{"formula": "Cu2Zn", "sg": "#164", "xc": "ML-r2SCAN", "figure of merit ρ0λ [×10⁻¹⁶ Ω m²]": 7.0}